Output of a DFT surrogate (not first-principles results)

ML-r2SCAN+rVV10 predicts that Tl2CsInBr6 (#225) has a mean electron mass of 0.4 m_e. ML-r2SCAN+rVV10 predicts that C10H11InOS (#2) has a mean electron mass of 4 m_e. ML-r2SCAN gives CuZnSc2AlO6 (P2/m) a mean electron mass of 0.8 m_e. ML-r2SCAN gives K2ScPuO6 (#148) a mean electron mass of 8 m_e. ML-r2SCAN predicts that GdRbOS (P21) has a mean electron mass of 0.8 m_e. ML-r2SCAN predicts that KInF4 (C2/c) has a mean electron mass of 0.6 m_e. ML-r2SCAN predicts that Sr2GeS3 (#71) has a mean electron mass of 0.3 m_e. ML-r2SCAN+rVV10, without spin-orbit coupling, over all directions predicts that Ge3W4Se11 (#147) has a mean electron mass of 0.6 m_e. ML-r2SCAN gives K2Al2O3F2 (C2/m) a mean electron mass of 0.5 m_e. ML-r2SCAN+U gives WCrTi4O10 (#130) a mean electron mass of 3 m_e. ML-HSE06 with spin-orbit coupling where it matters, over all directions gives Ti3ZnGe7N14 (P21) a mean electron mass of 1.6 m_e. ML-r2SCAN predicts that Hf(CN2)2 (#14) has a mean electron mass of 1.4 m_e. ML-r2SCAN+rVV10 gives C2H6CsF2Ga (#15) a mean electron mass of 0.6 m_e. ML-r2SCAN gives BaSe3 (#113) a mean electron mass of 0.6 m_e. ML-r2SCAN predicts that KYP2O7 (#14) has a mean electron mass of 0.6 m_e. ML-r2SCAN gives La2SiO4Se (#57) a mean electron mass of 7 m_e.